# Neural-network predictions for possibly hypothetical materials (not first-principles results)

[ML-HSE06] Cd2K2STe2 (C2/m, no. 12): predicted lowest direct energy gap with spin–orbit effects = 2.19 eV